Estimates for ideal, clean interfaces

At the ML-r²SCAN+rVV10 level, ZrSi2 (010) covered by WC (10-10) shows an interfacial work of separation of 4.04 J/m². At the ML-r²SCAN+rVV10 level, ScNiSb (110) covered by YB6 (110) (remark: this method failed a lab check: work of separation) shows an interfacial work of separation of 2.87 J/m². According to ML-r²SCAN+rVV10, InOF (101) covered by Rh2S3 (010) has an interfacial work of separation of 0.95 J/m². At the ML-r²SCAN+rVV10 level, ilmenite-type CaSnO3 (0001) covered by Ir2P (100) (remark: this method failed a lab check: work of separation) shows an interfacial work of separation of 1.2 J/m². At the ML-r²SCAN+rVV10 level, LiBr (100) covered by Pb (110) (remark: this method failed a lab check: work of separation) shows an interfacial work of separation of 0.28 J/m². At the ML-r²SCAN+rVV10 level, Cs2PtCl6 (100) covered by Ta3Al2C (100) (remark: this method failed a lab check: work of separation) shows an interfacial work of separation of 0.72 J/m². At the ML-r²SCAN+rVV10 level, Cu3VSe4 (100) covered by CoAl (100) (remark: this method failed a lab check: work of separation) shows an interfacial work of separation of 2.8 J/m². According to ML-r²SCAN+rVV10, I4/mcm Ta5Si3(101) on P63/mmc Re(0001) has an interfacial work of separation of 5.04 J/m². At the ML-r²SCAN+rVV10 level, tetragonal PbTiO3 (100) covered by AlInP2 (112) [zincblende (110)] shows an interfacial work of separation of 1.03 J/m². According to ML-r²SCAN+rVV10, LaRh2 (111) covered by NbB2 (0001) has an interfacial work of separation of 4.16 J/m². According to ML-r²SCAN+rVV10, Sr2SnS4 (100) covered by TaSe3 (001) (remark: this method failed a lab check: work of separation) has an interfacial work of separation of 0.44 J/m². According to ML-r²SCAN+rVV10, ferroelectric orthorhombic HfO2 (100) covered by Cr (110) (remark: this method failed a lab check: work of separation) has an interfacial work of separation of 2.08 J/m². At the ML-r²SCAN+rVV10 level, KN3 (001) covered by SrMg (100) (remark: this method failed a lab check: work of separation) shows an interfacial work of separation of 0.63 J/m². According to ML-r²SCAN+rVV10, Ti-ended PbTiO3 (100) covered by K (110) (remark: this method failed a lab check: a work of adhesion's change between two substrates) has an interfacial work of separation of 1.08 J/m². According to ML-r²SCAN+rVV10, LaB6 (111) covered by As (0001) has an interfacial work of separation of 0.62 J/m². At the ML-r²SCAN+rVV10 level, hexagonal YSi2 (10-10) covered by tetragonal MoO2 (001) shows an interfacial work of separation of 1.32 J/m². At the ML-r²SCAN+rVV10 level, Mo3Si (111) covered by Nb3Se4 (11-20) shows an interfacial work of separation of 2.18 J/m². According to ML-r²SCAN+rVV10, Ag2ZnSiS4 (010) covered by hexagonal Co (10-10) (remark: this method failed a lab check: work of separation) has an interfacial work of separation of 1.57 J/m². At the ML-r²SCAN+rVV10 level, NaRhO2 (0001) covered by ZrB12 (100) (remark: this method failed a lab check: work of separation) shows an interfacial work of separation of 1.13 J/m². According to ML-r²SCAN+rVV10, LaCuOSe (101) covered by CaCl2 (010) has an interfacial work of separation of 0.85 J/m². According to ML-r²SCAN+rVV10, RbSmSe2 (10-11) covered by RbSmS2 (10-11) has an interfacial work of separation of 0.91 J/m². According to ML-r²SCAN+rVV10, V3B4 (001) covered by Cu3Au (110) has an interfacial work of separation of 3.82 J/m². At the ML-r²SCAN+rVV10 level, layered boron nitride-type BN (0001) covered by Pb (001) (remark: this method failed its lab check) shows an interfacial work of separation of 0.3 J/m². According to ML-r²SCAN+rVV10, Pt6Si5 (001) covered by Mo2GaC (10-12) has an interfacial work of separation of 3.11 J/m². According to ML-r²SCAN+rVV10, AgInTe2 (001) covered by ErAs (100) (remark: this method failed a lab check: work of separation) has an interfacial work of separation of 0.66 J/m². According to ML-r²SCAN+rVV10, Pnma ZrGe(110) on P63/mmc Hf(0001) has an interfacial work of separation of 3.27 J/m². At the ML-r²SCAN+rVV10 level, Co2MnGa (110) covered by La2BiO2 (103) shows an interfacial work of separation of 1.72 J/m². At the ML-r²SCAN+rVV10 level, NiSi3P4 (100) covered by polar orthorhombic ZrO2 (100) shows an interfacial work of separation of 1.13 J/m². According to ML-r²SCAN+rVV10, WB (001) covered by TaC (100) has an interfacial work of separation of 3.82 J/m². According to ML-r²SCAN+rVV10, Na2HgO2 (001) covered by AuSn4 (010) (remark: this method failed a lab check: work of separation) has an interfacial work of separation of 0.51 J/m². According to ML-r²SCAN+rVV10, IrO2 (100) covered by Ag3Sn (001) has an interfacial work of separation of 1.65 J/m². According to ML-r²SCAN+rVV10, MoB (001) covered by LuPd (110) has an interfacial work of separation of 3.24 J/m².